Surrogate-model predictions for possibly hypothetical materials.

When the (0 0 1) Sm$_{6}$Be$_{2}$Te$_{3}$Se$_{8}$ surface (space group P2/m, monoclinic) (from the bulk band edges) is calculated with ML-hybrid DFT (HSE06) (remark: 4f levels left out), the conduction band minimum below the vacuum level is 4.44 eV.
We ran ML-DFT (r2SCAN) on the (0 0 1) Ba$_{3}$Sn$_{2}$O$_{7}$ surface (space group I4/mmm, tetragonal) (from the bulk band edges) and found that its conduction band minimum below the vacuum level is 1.44 eV.
When the (0 1 1) Na$_{2}$Cu$_{3}$(ZrO$_{3}$)$_{4}$ surface (space group P$\bar{1}$, triclinic) (from the bulk band edges) is calculated with ML-hybrid DFT (HSE06), the conduction band minimum below the vacuum level is 3.41 eV.
We ran ML-hybrid DFT (HSE06) on the (1 0 0) GeB$_{4}$O$_{7}$ surface (space group Pmn2$_{1}$, orthorhombic) (from the bulk band edges) and found that its conduction band minimum below the vacuum level is 1.29 eV.